Mn2C [Pbcn]; ML-r2SCAN; mean linear thermal expansion at 300 K: 10.0 ppm/K
Tl2Hf3C2 [P-3m1]; ML-r2SCAN; mean linear thermal expansion at 300 K: 8.9 ppm/K
ordered Sr6Si2.5Sn2.5 [Ibam]; ML-r2SCAN, quasi-harmonic to first order; mean linear thermal expansion at 300 K by r2SCAN: 14.7 10⁻⁶/K
V5Ta5Ba4C18 [P4/mmm]; ML-r2SCAN; mean linear thermal expansion at 300 K: 5.8 ppm/K
SbON [P21/c]; ML-r2SCAN; mean linear thermal expansion at 300 K: 11.8 ppm/K
Ta7La7NaIO32 [P1]; ML-r2SCAN+rVV10; mean linear thermal expansion at 300 K: 7.1 ppm/K
CdAl4P4S [R3m]; ML-r2SCAN, quasi-harmonic to first order; mean linear thermal expansion at 300 K by r2SCAN: 4.0 10⁻⁶/K
K3Ti4C8N16 [P-3m1]; ML-r2SCAN, quasi-harmonic to first order; mean linear thermal expansion at 300 K by r2SCAN: 12.7 10⁻⁶/K
samarium monosulphide [I4_1/acd]; ML-r2SCAN+rVV10, quasi-harmonic to first order; mean linear thermal expansion at 300 K by r2SCAN: 10.4 10⁻⁶/K
Ga3BO6 [P-1]; ML-r2SCAN; mean linear thermal expansion at 300 K: 5.0 ppm/K
Al2TeO6 [P321]; ML-r2SCAN, quasi-harmonic to first order; mean linear thermal expansion at 300 K by r2SCAN: 5.0 10⁻⁶/K
Ti6WV [P-6m2]; ML-r2SCAN, quasi-harmonic to first order; mean linear thermal expansion at 300 K by r2SCAN: 7.2 10⁻⁶/K
YSr2N2 [R-3m]; ML-r2SCAN, quasi-harmonic to first order; mean linear thermal expansion at 300 K by r2SCAN: 12.6 10⁻⁶/K
Rh6CaB4 [P6/mmm]; ML-r2SCAN, quasi-harmonic to first order; mean linear thermal expansion at 300 K by r2SCAN: 7.7 10⁻⁶/K
NbSc3Hf6PC9 [P4/m]; ML-r2SCAN, quasi-harmonic to first order; mean linear thermal expansion at 300 K by r2SCAN: 6.3 10⁻⁶/K
Hg2V3C4 [C2/m]; ML-r2SCAN, quasi-harmonic to first order; mean linear thermal expansion at 300 K by r2SCAN: 11.3 10⁻⁶/K
Pd2Ge [P-62m]; ML-r2SCAN, quasi-harmonic to first order; mean linear thermal expansion at 300 K by r2SCAN: 14.5 10⁻⁶/K
Sr6BaHfB6O18 [R-3]; ML-r2SCAN; mean linear thermal expansion at 300 K: 11.7 ppm/K
AuSr [Fm-3m]; ML-r2SCAN, quasi-harmonic to first order; mean linear thermal expansion at 300 K by r2SCAN: 18.9 10⁻⁶/K
TiTaMnFe [P2/m]; ML-r2SCAN, quasi-harmonic to first order; mean linear thermal expansion at 300 K by r2SCAN: 6.3 10⁻⁶/K
CaB2O3(OH)2 [P21]; ML-r2SCAN+rVV10, quasi-harmonic to first order; mean linear thermal expansion at 300 K by r2SCAN: 10.4 10⁻⁶/K
Tl4Si3As4P3 [P-1]; ML-r2SCAN; mean linear thermal expansion at 300 K: 15.5 ppm/K
In5RhYb [P4/mmm]; ML-r2SCAN+rVV10, quasi-harmonic to first order; mean linear thermal expansion at 300 K by r2SCAN: 14.3 10⁻⁶/K
NiCr [P4/mmm]; ML-r2SCAN, quasi-harmonic to first order; mean linear thermal expansion at 300 K by r2SCAN: 12.0 10⁻⁶/K
NiRuMg [Amm2]; ML-r2SCAN, quasi-harmonic to first order; mean linear thermal expansion at 300 K by r2SCAN: 10.2 10⁻⁶/K
RhFeB2 [P-3c1]; ML-r2SCAN, quasi-harmonic to first order; mean linear thermal expansion at 300 K by r2SCAN: 8.4 10⁻⁶/K
Mg2Zr3CdO6 [I4/mmm]; ML-r2SCAN, quasi-harmonic to first order; mean linear thermal expansion at 300 K by r2SCAN: 9.1 10⁻⁶/K
K2Cs3F4 [R-3m]; ML-r2SCAN, quasi-harmonic to first order; mean linear thermal expansion at 300 K by r2SCAN: 32.3 10⁻⁶/K
Li4WO5 [I4]; ML-r2SCAN, quasi-harmonic to first order; mean linear thermal expansion at 300 K by r2SCAN: 23.3 10⁻⁶/K
InCuAl2S4 [P3m1]; ML-r2SCAN, quasi-harmonic to first order; mean linear thermal expansion at 300 K by r2SCAN: 8.5 10⁻⁶/K
TiRu3 [P-6m2]; ML-r2SCAN; mean linear thermal expansion at 300 K: 7.8 ppm/K
V2TiSrO8 [P-3m1]; ML-r2SCAN; mean linear thermal expansion at 300 K: 6.2 ppm/K